Estimates for ideal, clean interfaces

Compound  Functional  Remark  Work of separation [J m-2]
Hf2S(0001) deposited on Pd2B(101)  ML-estimated r2SCAN+rVV10  -  4.34
HfTe3(001) deposited on Cu2CdSnS4(001)  ML-estimated r2SCAN+rVV10  this method failed a lab check: work of separation  0.39
SnO2(110) deposited on CdF2(111)  ML-estimated r2SCAN+rVV10  -  1.36
Ta(110)/Sn-terminated CaSnO3(010)  ML-estimated r2SCAN+rVV10  this method failed a lab check: a work of adhesion's change between two substrates  3.97
TiB(001) deposited on Ba2PdF6(100)  ML-estimated r2SCAN+rVV10  this method failed a lab check: work of separation  2.37
TiAl(101) deposited on Er(10-10)  ML-estimated r2SCAN+rVV10  -  2.74
SrRuO3(100) deposited on Al(111)  ML-estimated r2SCAN+rVV10  -  2.54
Pt(111) deposited on CoSn(20-21)  ML-estimated r2SCAN+rVV10  -  3.69